Estimated by a model fitted to DFT

The Ti_Mo-W_Mo complex in bulk 2H-MoS2 was studied in estimated HSE06, where its binding energy in the neutral charge state equals -0.13 eV.

Within ML-HSE06, a complex of Ga at a Sn site and Hf in place of one Sn atom in rutile SnO2 in P42/mnm is found to have a binding energy of the 0 complex of 0.26 eV.